Values estimated by a neural network for possibly hypothetical materials (not calculations)

According to ML-r²SCAN, BaFe4NiB2Au2 (I4/mmm) has a phonon-limited resistivity at 300 K of 39 μΩ cm.

According to ML-r²SCAN, the TiRu/c-BN(001) contact has an interface energy of 3.5 J/m².